# Machine-learning estimates for possibly hypothetical materials

crystal; symmetry; case; theory; remark; result
Mg3Ru on amorphous HfO2 with 7 O/nm² between them; -; -; ML-r2SCAN; "a learned potential made the glass; this method failed a lab check"; eWF 3.47 eV
Pm-3m K3AuO(110) on P3121 Te(10-10); -; -; ML-r²SCAN+rVV10 with HSE06 band edges; -; valence-band offset (film minus the substrate) -0.35 eV
trigonal Zr₃Te₄S₂O₂₄; P3̄m1; paired Te-on-Zr and Zr-on-Te antisites, charge: 0; ML-r²SCAN+rVV10; -; defect formation energy E_form of a closely spaced antisite pair 1.69 eV
Ta₂Si/GaAs(100) contact; -; -; ML-r2SCAN; -; areal energy density of the interface 1.34 J m-2
film of B2 HoHg(110) on β-Li₃Sb(111); -; -; ML-r²SCAN+rVV10 with HSE06 band edges; "this method failed a lab check; 4f levels left out"; n-SBH 0.45 eV
amorphous 83.7SiO₂–11.6P₂O₅–4.7B₂O₃ (mol%); -; -; ML-r²SCAN+rVV10; a learned potential made the glass; E_form -2.78 eV/atom
amorphous Bi₁₂As₁₃Ga₄Te₇₁; -; -; ML-r²SCAN+rVV10; a learned potential made the glass; volumetric mass density 5.76 g/cc
monoclinic Na₂RuO₃; P2₁/m; -; ML-r2SCAN; -; incompressibility 109 GPa
Au(001) on a rutile-structured GeO₂(110) substrate; -; -; ML-r²SCAN+rVV10; this method failed a lab check; work of interfacial separation per unit area 0.89 J m-2
Ca-doped Pt at 650 K; -; -; ML-r2SCAN; -; Gibbs energy of GB segregation -0.80 eV
bilayer ThSe3; -; -; ML-r²SCAN+rVV10; this method failed a lab check; separation work 0.277 J m-2
ScPdZnIn; F-43m; neutral Pd vacancy, Pd-rich; ML-r2SCAN; -; defect formation enthalpy ΔH_f 1.60 eV
cubic Sn₃As₄O₁₂; I4̄3d; at T = 300 K; ML-r2SCAN; -; isotopically pure lattice thermal conductivity 1.18 W m⁻¹ K⁻¹
trigonal Li₂CeN₂(0001)/hexagonal Mg(0001) interface; -; -; ML-r²SCAN+rVV10; this method failed a lab check; interface separation energy 0.76 J m-2
cubic HfTi₂N₄; Fd3̄m; -; ML-r2SCAN; -; predicted energy band gap 0.45 eV
Rh4PtIn5; P-3m1; -; ML-r2SCAN; -; G 48.2 GPa
tetragonal Ti₅Mn; P4/mmm; -; ML-r2SCAN; -; bare plasma frequency ω_pl 3.41 eV
tetragonal BeIn₂Te₄(100) slab; I4̄; -; ML-r²SCAN+rVV10; -; surface energy γ 0.52 J m-2
rhombohedral Y₃Co₈Zn; R3m; paired Zn-on-Y and Y-on-Zn antisites, charge: 0; ML-r2SCAN; -; defect formation energy E_form of a closely spaced antisite pair 0.34 eV
triclinic SnHg₈Ge₃S₈; P1̄; -; ML-r²SCAN+rVV10; -; predicted energy band gap 0.33 eV
orthorhombic Y₄Sc₂Ga₂₄SO₂; Pmm2; -; ML-r2SCAN; -; E_f -0.68 eV/atom
HfTaTi2; P21/c; (100) surface; ML-LDA; -; workfunction 3.73 eV
cubic Zr₃Te(110) slab; Pm3̄n; -; ML-RPBE; -; adsorption energy of atomic nitrogen at the GGA-RPBE level -2.61 eV
hexagonal Ta₆NiZn₂; P6̄2m; -; ML-r2SCAN; -; bare plasma frequency ω_pl 3.67 eV
AlTaN2; P3m1; (0001) surface; ML-r2SCAN; -; surface energy γ 1.89 J m-2
amorphous La48Sb7S45; -; -; ML-r²SCAN+rVV10; a learned potential made the glass; Young's modulus 52.3 GPa
film of trigonal TiSe₂(0001) on α-CaF₂(110); -; -; ML-r²SCAN+rVV10 with HSE06 band edges; this method failed a lab check; n-SBH 5.58 eV
tetragonal ZrNi₂B₂(110) slab; I4/mmm; -; ML-RPBE; -; adsorption energy of atomic hydrogen at the GGA-RPBE level -0.65 eV
zircon-type ZrSiO₄; -; point defect Hᵢ, growth conditions most conducive to defect formation; ML-r²SCAN with HSE06 band edges; further charges may be stable; defect formation energy with E_F halfway between the VBM and CBM 1.35 eV
orthorhombic TmZnB₄(211) slab; Pbam; -; ML-r2SCAN; -; workfunction 4.04 eV
tetragonal BaLa₂MgS₅; I4/mcm; paired Ba-on-La and La-on-Ba antisites, charge: 0; ML-r2SCAN; -; defect formation energy E_form of a closely spaced antisite pair 1.15 eV
amorphous Hf34Nb33Si24Zr9 oxide; -; -; ML-r²SCAN+rVV10; a learned potential made the glass; E_form -3.21 eV/atom